ML estimates

CeGe4MoO12 [P1] was studied in ML-DFT (r2SCAN), where its maximum shear piezoelectric response d_shear equals 15.8 pC/N.
LiGa5Se4Te4 [P-42m] was studied in ML-DFT (r2SCAN), where its maximum shear piezoelectric response d_shear equals 4.3 pC/N.
CaSrO2 [Pna21] was studied in ML-DFT (r2SCAN), where its maximum shear piezoelectric response d_shear equals 75 pC/N.
Within ML-DFT (r2SCAN), hexagonal Ba₂Sn₃O₈ [P6₃mc] is found to have a maximum shear piezoelectric response d_shear of 10.0 pC/N.